Estimated by a model fitted to DFT

ML-predicted HSE06 predicts that a single Ag atom replacing Hf in the first coordination shell of Mg at a site normally held by Hf in polar orthorhombic HfO2 has a binding energy (positive if they attract) (between neutral defects) of 1.26 eV.